Estimates, from a fitted model

# ML-estimated high-frequency dielectric constant; ML-estimated band gap [eV]; ML-estimated volume modulus [GPa]; ML-estimated heat conductivity [W/(cm K)]
CdCl$_3$: 3.34, 4.79, 17.4, 0.0132
AsBe: 12.7, 0.96, 87, 0.126
Al$_{0.9}$In$_{0.1}$N (space group P6$_3$mc, No. 186): 4.34, 4.95, 193, 0.192
Ni$_{0.48}$Cu$_{0.52}$O: 6.1, 1.71, 148, 0.106
Ce$_{0.87}$Eu$_{0.13}$O$_{1.925}$ (space group Fm$\bar{3}$m, No. 225): 5.5, 3.02, 192, 0.068
Ca$_7$SiMo$_2$N$_{10}$: 5.5, 2.43, 99, 0.0377
Sr$_2$Tb$_2$Co$_4$O$_{11}$: 5.7, 0.86, 147, 0.0344
TlInO$_2$: 5.8, 2.38, 86, 0.0293
Sr$_2$Mg$_2$Fe$_{12}$O$_{22}$: 4.83, 1.98, 151, 0.0484
NaGaS$_2$: 4.25, 3.55, 36.0, 0.0350
BaZr$_4$Pr$_6$Cu$_3$O$_{21}$: 4.83, 2.17, 140, 0.0235
AgRhSe$_2$: 15.6, 0.52, 79, 0.0125
Cr$_6$Ni$_3$Ge$_2$S$_{16}$: 10.7, 0.69, 73, 0.0231
Mg$_{0.74}$Fe$_{0.26}$O: 3.48, 3.40, 159, 0.101
CuInSe$_{1.96}$Te$_{0.04}$: 8.0, 1.00, 56, 0.0416
ScBr$_3$: 3.78, 3.95, 15.5, 0.0170
NaGdTiO$_4$: 4.24, 4.04, 115, 0.0196
CaMnF6: 2.19, 3.33, 20.0, 0.0268
Sr$_2$NdNbO$_6$: 4.29, 3.88, 131, 0.0182
As$_{0.05}$Ge$_{0.95}$O$_2$ (space group P3$_2$21, No. 154): 2.91, 4.75, 49.4, 0.066
EuFe$_2$O$_3$: 6.8, 0.92, 110, 0.0325
Na4Ru2Cl10O: 4.06, 1.39, 20.0, 0.0090
Cu1.8S0.6Se0.4: 9.4, 1.63, 82, 0.0126
SbH$_3$ (space group P2$_1$3, No. 198): 4.23, 4.25, 6.5, 0.0436